These calculated values have been blurred a little, so none is exact

compound  symmetry  case  method  remark  result
4H-SiC  -  O_C-V_Si pair  approximate HSE06  v_Si can rearrange into a lower defect  binding energy of the complex formed via O_C(0) + v_Si(-2) → O_C–v_Si(-2) 5.29 eV
monoclinic Ga2O3  -  Be occupying one Ga site directly beside Li on the Ga sublattice  approximate HSE06  -  complex binding energy, Be_Ga(-1) + Li_Ga(0) → Be_Ga–Li_Ga(-1) 0.41 eV
polar orthorhombic HfO2  -  Mg on Hf's site next to Zr on Hf's site  approximate HSE06  the host may rearrange around Mg_Hf(0)  binding energy (positive if they attract) (Mg_Hf(0) + Zr_Hf(0) → Mg_Hf–Zr_Hf(0)) 0.62 eV
2H-AlN  -  Ge on Al's site next to S on N's site  approximate HSE06  -  complex binding energy, Ge_Al(-1) + S_N(0) → Ge_Al–S_N(-1) 1.36 eV
zircon (ZrSiO4)  -  Y_Zr substitution beside La replacing a Zr atom  approximate HSE06  -  binding energy of the complex formed via La_Zr(-1) + Y_Zr(-1) → La_Zr–Y_Zr(-2) -0.39 eV
beta-Si3N4  -  Hf on Si's site next to Si on N's site  approximate HSE06  some electrons of Hf_Si–Si_N(-3) may be the host's own; some electrons of Hf_Si(-2) may be the host's own  complex binding energy for total charge -3 0.1 eV
zinc-blende InP  -  complex of S substituting for P and a vacancy on the P site  approximate HSE06  -  fixed-charge binding energy for S_P(+1) + v_P(+1) → S_P–v_P(+2) -0.08 eV
monoclinic ZrO2  P21/c  magnesium at a zirconium site paired with the oxygen vacancy  approximate HSE06  -  binding energy in the neutral charge state 6.54 eV
diamond cubic Si  -  nearest-neighbor pair of an antimony atom occupying a silicon site and germanium substituting for silicon  approximate HSE06  -  binding energy for E_F pinned at mid-gap -0.14 eV
θ-Al2O3  -  Ga on Al's site next to Mg on Al's site  approximate HSE06  -  association energy for Ga_Al(0) + Mg_Al(+1) → Ga_Al–Mg_Al(+1) -0.24 eV
diamond-cubic Ge  -  N on the Ge sublattice and Al on the Ge sublattice on neighbouring sites  approximate HSE06  -  binding energy with the Fermi level at the conduction band's bottom 0.83 eV
bixbyite In2O3  -  F-on-O substitution and C substituting for O side by side  approximate HSE06  -  binding energy for E_F pinned at the conduction band's bottom 0.27 eV